# Predictions of a model fitted to DFT for real and hypothetical materials (not simulated directly)

According to ML-r2SCAN+U, Ca2La3YCd6Re4O24 (P21/c, #14) has a hole mass of 5.7 m_e.

According to ML-r2SCAN+rVV10, Li2Sc2Zn4Cd2HgS11 (C2/c, #15) has a hole mass of 1.04 m_e.

At the ML-r2SCAN+rVV10 level, CsIBr4 (C2/c, #15) shows a hole mass of 4.5 m_e.

At the ML-DFT-r2SCAN level, MgTiSi2O7 (Cmcm, #63) shows a hole mass of 2.51 m_e.

According to ML-DFT-r2SCAN, LiIn(LaF4)2 (P-3) has a hole mass of 4.1 m_e.

According to ML-r2SCAN+rVV10, K8Sr3Cl8O15 (R3, #146) has a hole mass of 17.1 m_e.

According to ML-DFT-r2SCAN, C14H10O6U (C2/m, #12) has a hole mass of 6.5 m_e.

According to ML-r2SCAN+rVV10, Fr4KRuBr9 (P1, #1) has a hole mass of 12.3 m_e.

At the ML-DFT-r2SCAN level, K2S4O6·2H2O (C2, #5) shows a hole mass of 5.1 m_e.

At the ML-DFT-r2SCAN level, Ca(PF6)F (P-1, #2) shows a hole mass of 10.7 m_e.

According to ML-r2SCAN+rVV10, C4H8MoNO3S2 (P21, #4) has a hole mass of 12.0 m_e.

At the ML-r2SCAN+rVV10 level, Hg5S2I6 (C2/m) shows a hole mass of 1.64 m_e.

According to ML-DFT-r2SCAN, Mg3CdTe4PbS5 (P-43m, #215) has a hole mass of 0.85 m_e.

According to ML-r2SCAN+rVV10, NaPuCl4 (P4/mmm, #123) has a hole mass of 13.3 m_e.

According to ML-r2SCAN+rVV10, Tl12H6O3 (Amm2, #38) has a hole mass of 0.50 m_e.

According to ML-r2SCAN+rVV10, KErS2 (P63/mmc, #194) has a hole mass of 0.98 m_e.